Rough figures, taken from calculations and perturbed at random

approximate hybrid DFT (HSE06) predicts that a pair made of gallium replacing germanium and gallium replacing germanium (Ga(Ge)–Ga(Ge)) in rutile GeO2 has a binding energy E_b (> 0 is attractive) for Ga(Ge) (q = 0) + Ga(Ge) (q = 0) -> (Ga(Ge)–Ga(Ge)) (q = 0) of -0.04 eV.
approximate hybrid DFT (HSE06) predicts that a pair made of gallium replacing hafnium and titanium replacing hafnium (Ga(Hf)–Ti(Hf)) in ordered Hf0.5Zr0.5O2 (Pc, no. 7) (alloy with ordered site occupancy) (remark: some electrons of Ga_Hf–Ti_Hf(-4) may be the host's own; the host may rearrange around Ga_Hf–Ti_Hf(-4)) has a binding energy E_b (> 0 is attractive) for Ga(Hf) (q = -2) + Ti(Hf) (q = -2) -> (Ga(Hf)–Ti(Hf)) (q = -4) of 0.02 eV.
approximate hybrid DFT (HSE06) gives Be on Al's site next to C on N's site in wurtzite AlN (P63mc) a binding energy E_b (> 0 is attractive) for Be(Al) (q = -1) + C(N) (q = -1) -> (Be(Al)–C(N)) (q = -2) of -1.08 eV.
approximate hybrid DFT (HSE06) gives a pair made of substitutional boron and substitutional oxygen (B(C)–O(C)) in diamond (C) a binding energy E_b (> 0 is attractive) for B(C) (q = -1) + O(C) (q = 0) -> (B(C)–O(C)) (q = -1) of 1.55 eV.
approximate hybrid DFT (HSE06) gives a pair made of gallium replacing silicon and magnesium replacing silicon (Ga(Si)–Mg(Si)) in α-quartz SiO2 (P3_221, no. 154) a binding energy E_b (> 0 is attractive) for Fermi level in the middle of the gap of -0.98 eV.
approximate hybrid DFT (HSE06) gives Mg on B's site next to N on B's site in h-BN (P63/mmc) a binding energy E_b (> 0 is attractive) for Fermi level in the middle of the gap of 0.92 eV.
approximate hybrid DFT (HSE06) gives a pair made of sodium replacing copper and sodium replacing copper (Na(Cu)–Na(Cu)) in cuprite Cu2O a binding energy E_b (> 0 is attractive) for Na(Cu) (q = 0) + Na(Cu) (q = 0) -> (Na(Cu)–Na(Cu)) (q = 0) of 0.45 eV.
approximate hybrid DFT (HSE06) predicts that a pair made of substitutional gold and an oxygen interstitial defect (Au(Si)–O(i)) in diamond cubic Si (Fd-3m, no. 227) has a binding energy E_b (> 0 is attractive) for Au(Si) (q = -1) + O(i) (q = 0) -> (Au(Si)–O(i)) (q = -1) of 0.36 eV.
approximate hybrid DFT (HSE06) predicts that a pair made of boron replacing magnesium and a missing oxygen atom (B(Mg)–v(O)) in B1 MgO (remark: B_Mg–v_O can rearrange into a lower defect) has a binding energy E_b (> 0 is attractive) for B(Mg) (q = 0) + v(O) (q = 0) -> (B(Mg)–v(O)) (q = 0) of 0.3 eV.
approximate hybrid DFT (HSE06) gives a pair made of aluminum replacing indium and magnesium replacing indium (Al(In)–Mg(In)) in bixbyite In2O3 (Ia-3, no. 206) a binding energy E_b (> 0 is attractive) for neutral defects of 0.17 eV.
approximate hybrid DFT (HSE06) gives a pair made of fluorine replacing carbon and a nitrogen interstitial defect (F(C)–N(i)) in 4H-SiC (remark: F_C–N_i can rearrange into a lower defect; N_i can rearrange into a lower defect) a binding energy E_b (> 0 is attractive) for Fermi level at the conduction band minimum of 2.56 eV.
approximate hybrid DFT (HSE06) predicts that a pair made of selenium replacing sulfur and tantalum replacing molybdenum (Se(S)–Ta(Mo)) in 2H-MoS2 has a binding energy E_b (> 0 is attractive) for Fermi level at the valence band maximum of 0.08 eV.
approximate hybrid DFT (HSE06) predicts that a pair made of aluminum replacing silicon and aluminum replacing silicon (Al(Si)–Al(Si)) in hafnon (HfSiO4) (remark: the host may rearrange around Al_Si–Al_Si(+2)) has a binding energy E_b (> 0 is attractive) for Fermi level at the valence band maximum of 1.11 eV.
approximate hybrid DFT (HSE06) predicts that Ca on Ga's site next to Mg on Ga's site in wurtzite GaN (P63mc) has a binding energy E_b (> 0 is attractive) for Ca(Ga) (q = 0) + Mg(Ga) (q = -1) -> (Ca(Ga)–Mg(Ga)) (q = -1) of 0.45 eV.
approximate hybrid DFT (HSE06) gives Ga on Zr's site next to Sc on Zr's site in monoclinic ZrO2 (P21/c) (remark: the host may rearrange around Ga_Zr–Sc_Zr(0)) a binding energy E_b (> 0 is attractive) for Ga(Zr) (q = 0) + Sc(Zr) (q = 0) -> (Ga(Zr)–Sc(Zr)) (q = 0) of 1.61 eV.
approximate hybrid DFT (HSE06) predicts that a pair made of barium replacing hafnium and strontium replacing hafnium (Ba(Hf)–Sr(Hf)) in monoclinic HfO2 (remark: the host may rearrange around Ba_Hf–Sr_Hf(0); the host may rearrange around Ba_Hf(0); the host may rearrange around Sr_Hf(0)) has a binding energy E_b (> 0 is attractive) for neutral defects of 2.14 eV.
approximate hybrid DFT (HSE06) gives a pair made of fluorine replacing oxygen and phosphorus replacing silicon (F(O)–P(Si)) in ZrSiO4 (I4_1/amd, no. 141) a binding energy E_b (> 0 is attractive) for Fermi level in the middle of the gap of -0.96 eV.
approximate hybrid DFT (HSE06) predicts that a pair made of oxygen replacing phosphorus and a missing gallium atom (O(P)–v(Ga)) in zinc-blende GaP (F-43m, no. 216) (remark: v_Ga can rearrange into a lower defect) has a binding energy E_b (> 0 is attractive) for O(P) (q = +1) + v(Ga) (q = -2) -> (O(P)–v(Ga)) (q = -1) of 1.85 eV.
approximate hybrid DFT (HSE06) gives a pair made of silver replacing zinc and tin replacing zinc (Ag(Zn)–Sn(Zn)) in wurtzite ZnO (P6_3mc, no. 186) a binding energy E_b (> 0 is attractive) for neutral defects of 2.6 eV.
approximate hybrid DFT (HSE06) predicts that a pair made of aluminum replacing tin and gallium replacing tin (Al(Sn)–Ga(Sn)) in rutile SnO2 has a binding energy E_b (> 0 is attractive) for Al(Sn) (q = 0) + Ga(Sn) (q = -1) -> (Al(Sn)–Ga(Sn)) (q = -1) of 0.57 eV.
approximate hybrid DFT (HSE06) gives a pair made of nitrogen replacing oxygen and a missing oxygen atom (N(O)–v(O)) in hexagonal La2O3 (P-3m1, no. 164) (remark: a level of N_O–v_O may be missing) a binding energy E_b (> 0 is attractive) for N(O) (q = -1) + v(O) (q = +1) -> (N(O)–v(O)) (q = 0) of 0.04 eV.
approximate hybrid DFT (HSE06) gives a pair made of calcium replacing gallium and nitrogen replacing oxygen (Ca(Ga)–N(O)) in monoclinic Ga2O3 a binding energy E_b (> 0 is attractive) for neutral defects of 1.41 eV.
approximate hybrid DFT (HSE06) predicts that a pair made of sulfur replacing arsenic and a hydrogen interstitial defect (S(As)–H(i)) in CuAu-I ordered In0.5Ga0.5As (P-4m2, no. 115) (alloy with ordered site occupancy) has a binding energy E_b (> 0 is attractive) for S(As) (q = +1) + H(i) (q = +1) + 2 e⁻ -> (S(As)–H(i)) (q = 0) of 0.39 eV.
approximate hybrid DFT (HSE06) gives a pair made of beryllium replacing indium and oxygen replacing phosphorus (Be(In)–O(P)) in zinc-blende InP (F-43m, no. 216) a binding energy E_b (> 0 is attractive) for neutral defects of 1.96 eV.
approximate hybrid DFT (HSE06) gives a pair made of strontium replacing lanthanum and a missing lanthanum atom (Sr(La)–v(La)) in rhombohedral perovskite LaAlO3 (remark: Sr_La–v_La(+1) has rearranged away from the named sites; the host may rearrange around Sr_La–v_La(+1); a lower state of Sr_La–v_La(+1) may be missing) a binding energy E_b (> 0 is attractive) for Sr(La) (q = 0) + v(La) (q = +1) -> (Sr(La)–v(La)) (q = +1) of 0.96 eV.
approximate hybrid DFT (HSE06) gives a pair made of gallium replacing tin and yttrium replacing tin (Ga(Sn)–Y(Sn)) in tetragonal SnO a binding energy E_b (> 0 is attractive) for neutral defects of 0.53 eV.
approximate hybrid DFT (HSE06) predicts that a pair made of tungsten replacing indium and a hydrogen interstitial defect (W(In)–H(i)) in InGaZnO4 (P2/m, no. 10) (alloy with ordered site occupancy) (remark: W_In–H_i(+4) may not be converged; W_In(+3) may not be converged) has a binding energy E_b (> 0 is attractive) for W(In) (q = +3) + H(i) (q = +1) -> (W(In)–H(i)) (q = +4) of -0.72 eV.
approximate hybrid DFT (HSE06) gives a pair made of carbon replacing nitrogen and silicon on the nitrogen site (C(N)–Si(N)) in beta-Si3N4 a binding energy E_b (> 0 is attractive) for C(N) (q = -1) + Si(N) (q = +1) -> (C(N)–Si(N)) (q = 0) of 2.58 eV.
approximate hybrid DFT (HSE06) predicts that a pair made of gallium replacing aluminum and interstitial oxygen (Ga(Al)–O(i)) in sapphire (Al2O3) has a binding energy E_b (> 0 is attractive) for Ga(Al) (q = 0) + O(i) (q = +1) -> (Ga(Al)–O(i)) (q = +1) of 0.31 eV.
approximate hybrid DFT (HSE06) predicts that a pair made of substitutional sulfur and substitutional tin (S(Ge)–Sn(Ge)) in Ge-I has a binding energy E_b (> 0 is attractive) for S(Ge) (q = 0) + Sn(Ge) (q = 0) -> (S(Ge)–Sn(Ge)) (q = 0) of 0.17 eV.